Estimated by a model fitted to DFT

Ru, O on the Ru site paired with a Ru vacancy, hcp | estimated r2SCAN | migration barrier 1.48 eV
GaN, -1 state of substitutional Ta on the Ga sublattice diffusing with a Ga vacancy, wurtzite | estimated r2SCAN | migration barrier 2.59 eV
ZnTe (F-43m), +1 state of vacancy-mediated S_Te (V_Te partner), zinc-blende | estimated HSE06 | migration barrier 1.8 eV
Ga2O3 (C2/m), interstitial tungsten diffusion, β-phase, charge +3 | estimated HSE06 | rate-limiting migration barrier 1.5 eV